Ti4NbN4 (I4/m) | ML-DFT-r2SCAN | resistivity ρ at 300 K 37.4 uOhm cm
Ta8NbSn14C (P31m, No. 157) | ML-DFT-r2SCAN | resistivity ρ at 300 K 84 uOhm cm